Ni (111) coating on corundum-type Ga2O3 (01−12) by ML-r2SCAN+rVV10 with HSE06 band edges → n-type Schottky barrier 1.5 eV